According to ML-r2SCAN with HSE06 band edges, PdGe/AlN(000-1) (remark: this method failed a lab check) has a φ_Bn of 3.00 eV.
At the ML-r2SCAN with HSE06 band edges level, Pt3Sn/3C-SiC(001) (remark: this method failed a lab check) shows a φ_Bn of 0.73 eV.
According to ML-r2SCAN with HSE06 band edges, ScNi2 on ZnO(0001) (remark: this method failed a lab check) has a φ_Bn of -0.63 eV.
According to ML-r2SCAN with HSE06 band edges, Pt3Si/BAs(001) (remark: this method failed a lab check) has a φ_Bn of 1.35 eV.
At the ML-r2SCAN with HSE06 band edges level, Ti3Ga/GaN(000-1) (remark: this method failed a lab check) shows a φ_Bn of 0.31 eV.
According to ML-r2SCAN with HSE06 band edges, PdSn on AlGaSb2(001) (remark: this method failed a lab check) has a φ_Bn of 0.46 eV.
According to ML-r2SCAN with HSE06 band edges, NbNi3/Ge(110) (remark: this method failed a lab check) has a φ_Bn of 0.51 eV.
According to ML-r2SCAN with HSE06 band edges, ScIr/Ge(110) (remark: this method failed a lab check) has a φ_Bn of 0.39 eV.
At the ML-r2SCAN with HSE06 band edges level, Nb6C5 on 6H-SiC(000-1) (remark: this method failed a lab check) shows a φ_Bn of 0.29 eV.
At the ML-r2SCAN with HSE06 band edges level, LaSe/Si(111) (remark: this method failed a lab check) shows a φ_Bn of 0.63 eV.
According to ML-r2SCAN with HSE06 band edges, RhSn2 on GaN(0001) (remark: this method failed a lab check) has a φ_Bn of 0.78 eV.
According to ML-r2SCAN with HSE06 band edges, W2B/Si(110), with In segregated at the interface (remark: this method failed a lab check) has a φ_Bn of 0.47 eV.